Surrogate-model predictions

surrogate r²SCAN+rVV10 gives I41/amd Sn(100) on I-42d CuInTe2(110) (remark: this method failed a lab check: work of separation) a work of separation of 0.5 J/m².
surrogate r²SCAN+rVV10 gives cubic PdCu3(111) with a hexagonal Ti(0001) overlayer a work of separation of 4.3 J/m².
surrogate r²SCAN+rVV10 gives AlB2-type YSi2(10-11) with a cubic Co2MnSi(110) overlayer a work of separation of 3 J/m².
surrogate r²SCAN+rVV10 predicts that hexagonal NbB2(0001) with an orthorhombic Ir2Si(001) overlayer has a work of separation of 5.4 J/m².
surrogate r²SCAN+rVV10 gives P-421c Pd4S(100) on Im-3m Ta(110) a work of separation of 4.8 J/m².
surrogate r²SCAN+rVV10 predicts that I41/amd Sn(100) on F-43m Li2AgSb(110) (remark: this method failed a lab check: work of separation) has a work of separation of 0.8 J/m².
surrogate r²SCAN+rVV10 predicts that γ′-Cu3Al(100) with a hexagonal NiAs(10-10) overlayer has a work of separation of 2 J/m².
surrogate r²SCAN+rVV10 predicts that cubic ScNiSb(110) with an orthorhombic LaYO3(100) overlayer has a work of separation of 1.9 J/m².
surrogate r²SCAN+rVV10 predicts that cubic LaCd(111) with a L10 NbIr(101) overlayer has a work of separation of 2.7 J/m².
surrogate r²SCAN+rVV10 gives rhombohedral B6As(10-11) with a cubic BAs(110) overlayer a work of separation of 2.2 J/m².
surrogate r²SCAN+rVV10 gives fcc Al(110) with a cubic LaS(100) overlayer a work of separation of 1.3 J/m².